Approximate values from a learned model for real and hypothetical materials (not simulated directly)

compound & symmetry & system & theory & IP [eV] \\
\hline
(111) Mn$_{6}$Zn$_{10}$Ni$_{9}$O$_{40}$ surface & #212 & from the bulk band edges & ML-r²SCAN+U & 6.4 \\